Fd-3m ZrMo2(110) contact on P42/mnm MnF2(101)
functional: ML-r²SCAN+rVV10 with HSE06 band edges
remark: this method failed a lab check
electron barrier: 2.02 eV

I4/mmm In(110) on Pm-3m SrTiO3(100)
functional: ML-r²SCAN+rVV10 with HSE06 band edges
remark: this method failed a lab check
electron barrier: 0.24 eV